Values estimated by a neural network (not calculations).

With ML-r2SCAN, we obtain for CrScCoO₄ in P4₁22, tetragonal a magnetic moment of 0.001 μB per atom.
With ML-r2SCAN+rVV10, we obtain for La8Co2CuSn4 in P-3m1 an atomisation energy per atom of 4.63 eV atom⁻¹.
With ML-DD-r2SCANH with spin-orbit coupling, we obtain for PbY2S4 in Cmcm a DD-r2SCANH minimum direct gap minus fundamental gap of 0.288 eV.
Calculations on LiGdTi2O6 in Pmn21 with ML-HSE06 yield a volume per atom of 10.6 A^3/atom.
With ML-r2SCAN, we obtain for CoAg₂GeS₄ in P2₁/c, monoclinic a Curie–Weiss θ of -55 K.
Calculations on GaCo₄Zr in F4̄3m, cubic with ML-r2SCAN yield a bulk modulus of 165 GPa.
With ML-r2SCAN, we obtain for Ga₄SrS₇ in Pmn2₁, orthorhombic a highest polar longitudinal optical phonon frequency of 423 cm-1.
Calculations on KLu(CO3)2 in C2/c with ML-r2SCAN yield a F_vib(100 K) of 96.4 meV per atom.
With ML-r2SCAN, we obtain for NbPt2Zn in P4/mmm an elastic constant C33 of 297 GPa.
With ML-r2SCAN, we obtain for Y3Mg2ScCu12Rh in Cmcm an interband contribution to ε_2 at 2 eV of 13.3.
Calculations on BiFeNd₅C in P3̄m1, trigonal with ML-r2SCAN yield a volume per atom of 27.7 A^3/atom.
With ML-r2SCAN, we obtain for Cu₆GaSc in P4/mmm, tetragonal a reflectivity at the bottom of the spectral dip of 49.5 %.